Machine-learning estimates for known or invented materials.

Q: What does ML-r²SCAN give for a neutral N vacancy in Hf3MoN6 (Ia-3) (N-rich)?
A: The formation energy is 1.48 eV.

Q: What does ML-r²SCAN give for the nickel aluminum phosphide Ni5Al2P (Pbam)?
A: The G is 64 GPa.

Task: estimate the ML-r²SCAN result for AgTaO3 (R-3).
Answer: r2SCAN high-frequency relative permittivity 4.71

Task: estimate the ML-r²SCAN result for a neutral O vacancy in LaNbO4 (P21/c) (O-rich).
Answer: formation energy 5.92 eV